Neither calculated nor measured, every value below is a machine-learned model's estimate of what the named method would find. Some random noise has been added.

Checked the ML-predicted r2SCAN segregation energy (negative when the best interface site is more stable than a site inside the semiconductor) for the Pt_i defect at the interface of NiB on Si(001) (remark: an idealized interface) and got about -1.9 eV.
The ML-predicted r2SCAN prediction for the dopant segregation energy (best interface site relative to the semiconductor interior, negative if the interface is preferred) of H at an interstitial site at the plane of contact between Zn and Si(111) (remark: an idealized interface) is -1.0 eV.
Modelling an interstitial Mo atom at the interface between HfSn and Si(001) (remark: an idealized interface) with ML-predicted r2SCAN, one finds that the best-site segregation energy is about -2.7 eV.
The interface segregation energy (referenced to the dopant inside the semiconductor, negative if the best interface site attracts it) for the Ag_i defect at the interface of Si(001) with an overlayer of NbC (remark: an idealized interface), according to ML-predicted r2SCAN, is -2.1 eV.
For the dopant segregation energy (best interface site relative to the semiconductor interior, negative if the interface is preferred) of Zn on the Si sublattice at the junction of Cd and SiGe(110) (remark: an idealized interface), ML-predicted r2SCAN yields -0.6 eV.
The value we adopt for the ML-predicted r2SCAN segregation energy per atom (most stable interface position minus a position inside the semiconductor) of N at a site normally held by Si at the interface between Ir2Si and SiGe(110) (remark: an idealized interface) is about -0.2 eV.
At the ML-predicted r2SCAN level, the bulk-to-interface segregation energy for Be occupying one Si site in the interfacial region of Pd/Si(110) (remark: an idealized interface) is about -2.0 eV.
At the ML-predicted r2SCAN level, the best-site segregation energy for P on the Si sublattice at the interface that Si(001) forms with TiSe (remark: an idealized interface) is -1.36 eV.
For the interfacial segregation energy (energy at the preferred interface site, taking the semiconductor interior as zero) for one Se atom in place of a host Ge atom in the interfacial region of V3Ge/Ge(110) (remark: an idealized interface), the ML-predicted r2SCAN value is about -2.3 eV.
ML-predicted r2SCAN predicts the segregation energy (final minus initial energy as the dopant leaves the semiconductor interior for the best interface site) for the Hf5Si3/Si(111) heterointerface hosting a single Ag interstitial (remark: an idealized interface) to be about -1.5 eV.
Question: For the Au_i defect located at the Si(111)/V3Ge boundary (remark: an idealized interface), what is the interfacial segregation energy in ML-predicted r2SCAN? Answer: about -2.5 eV.
With ML-predicted r2SCAN, the interfacial segregation energy for a substitutional Bi atom at the boundary between Ge(001) and a film of Mo3Si (A15) (remark: an idealized interface) is -1.1 eV.
The ML-predicted r2SCAN result for the dopant segregation energy (best interface site relative to the semiconductor interior, negative if the interface is preferred) of the C49-TiSi2/SiGe(110) heterointerface hosting the Ta interstitial (remark: an idealized interface) is about -2.5 eV.
We report the ML-predicted r2SCAN interfacial dopant segregation energy for the Au_i defect placed at the PtAl2-on-Si(110) interface (remark: an idealized interface) as -2.1 eV.
Estimated segregation energy (best interface site versus semiconductor bulk, negative values favour pile-up) for one Al atom in an interstitial position at an interface site in the Tl/Si(001) stack (remark: an idealized interface) (ML-predicted r2SCAN): about -2.01 eV.
